Rough figures, taken from calculations and perturbed at random.

For the band offset CBM(In0.5Al0.5P) − CBM(In0.5Ga0.5P) for the In0.5Al0.5P/In0.5Ga0.5P(001) interface, the approximate HSE06 value is 0.3 eV.
Turning to the AlAs/GaAs(001) interface, the approximate HSE06 band offset CBM(AlAs) − CBM(GaAs) amounts to 0.1 eV.
As for the interface of Si0.75Ge0.25 on Si(001) (remark: the alloy is an ordered stand-in), the band offset CBM(Si0.75Ge0.25) − CBM(Si) with approximate r²SCAN comes out at about -0.05 eV.
Using approximate r²SCAN, we find that the band offset CBM(Al0.25Ga0.75As) − CBM(GaAs) for the Al0.25Ga0.75As/GaAs(001) interface is about 0.27 eV.
The table lists the approximate r²SCAN band offset CBM(Ge) − CBM(Si) for the interface of Ge on Si(110) as about 0.09 eV.
In this work, the band offset CBM(GaAs) − CBM(Ge) for the heterojunction formed by GaAs on (110)-oriented Ge at the approximate r²SCAN level is 0.15 eV.
Our approximate r²SCAN estimate of the band offset CBM(GaAs) − CBM(Ge) for the heterojunction formed by GaAs on (110)-oriented Ge is about 0.18 eV.
Evaluating the band offset CBM(Si0.5Ge0.5) − CBM(Ge) for the interface of Si0.5Ge0.5 on Ge(001) (remark: the alloy is an ordered stand-in) with approximate r²SCAN gives about -0.06 eV.
In approximate HSE06, the band offset CBM(GaAs) − CBM(Ge) associated with the interface of GaAs on Ge(001) is about -0.2 eV.
According to approximate r²SCAN, the band offset CBM(Ge) − CBM(Si) for the interface of Ge on Si(111) equals about 0.33 eV.
For the heterojunction formed by Si0.75Ge0.25 on (110)-oriented Si (remark: the alloy is an ordered stand-in), the approximate HSE06 band offset CBM(Si0.75Ge0.25) − CBM(Si) is -0.13 eV.
If approximate HSE06 is used for the In0.25Ga0.75N/GaN(0001) interface, the resulting band offset CBM(In0.25Ga0.75N) − CBM(GaN) is -0.74 eV.
Within approximate HSE06, the band offset CBM(In0.25Ga0.75N) − CBM(GaN) for the In0.25Ga0.75N/GaN(0001) interface comes to -0.6 eV.
The short answer is that the approximate r²SCAN band offset CBM(In0.25Ga0.75As) − CBM(GaAs) for the interface of In0.25Ga0.75As on GaAs(001) is about 0.0 eV.
The band offset CBM(In0.5Ga0.5As) − CBM(InP) for the In0.5Ga0.5As/InP(001) interface, according to approximate HSE06, is -0.33 eV.
When the heterojunction formed by GaP on (001)-oriented Si is treated with approximate HSE06, the band offset CBM(GaP) − CBM(Si) is 0.3 eV.
